Estimates for ideal, clean interfaces

LiPd (0001)/Au (110) stack by estimated r²SCAN+rVV10 => ideal work of separation (W_sep) 3 J/m^2
cubic La (111)/Au (111) stack by estimated r²SCAN+rVV10 => ideal work of separation (W_sep) 3 J/m^2